Machine-learning estimates, not calculations

Formula	Case	Theory	Remark	Transition level above valence band (+4/+3) [eV]
theta-Al2O3	gallium-for-aluminum substitution paired with a phosphorus-for-oxygen substitution (Ga_Al–P_O)	estimated DFT-HSE06	shallow levels aren't counted	0.35